At the ML-r²SCAN+rVV10 with HSE06 band edges level, Rh(001)/BP(110) shows a Φ_Bn of 1.52 eV.
According to ML-r2SCAN, Ni2Si/Ga2AsSb(001) has an interface energy per unit area of 1.28 J/m².
At the ML-r²SCAN with HSE06 band edges level, Pt3Zn on GaAs(001) (remark: this method failed a lab check) shows a Φ_Bn of 0.69 eV.
According to ML-r2SCAN, bromine in molybdenum at 550 K has a grain-boundary segregation free energy ΔG_seg of -1.76 eV.